Output of a DFT surrogate for materials that may not exist:

| crystal | space group | system | theory | remark | result |
|---|---|---|---|---|---|
| Sr₄Zn₄In₁₁Ge₃ | No. 63 | - | ML-r2SCAN meta-GGA | - | interband ε2 (3 eV) 14.2 |
| ordered Sr₀.₂₅Ba₀.₇₅O | No. 65 | temperature: 300 K | ML-r2SCAN meta-GGA | - | lattice thermal conductivity in 100 nm grains 1.62 W/(m K) |
| TbAc₄Al₈ | No. 139 | - | ML-r2SCAN meta-GGA | - | resistivity times mean free path along worst axis 30.2 ×10⁻¹⁶ Ω m² |
| La₄Ce₉Y₃Sn₉Ge₃ | No. 19 | - | ML-r2SCAN meta-GGA | - | isochoric specific heat at 298 K 0.205 J/(g K) |
| AgIn₄GaTe₈ | No. 111 | - | ML-r2SCAN+rVV10 | - | distance to the next valence band 0.002 eV |
| Ca₇Ge | No. 225 | - | ML-r2SCAN meta-GGA | - | vibrational free energy (200 K) -8.5 meV/atom |
| PtIn₆Nb₂O₉ | No. 35 | substitutional titanium impurity at the platinum site (Ti_Pt), at the chemical potential limit most favorable to the defect | ML-r2SCAN with HSE06 band edges | further charges may be stable | formation energy with Fermi level at valence band top (charge +1) 3.25 eV |
| YScIr2Pd | Immm | - | ML-r2SCAN meta-GGA | - | largest spin moment within a sphere 0.27 μB |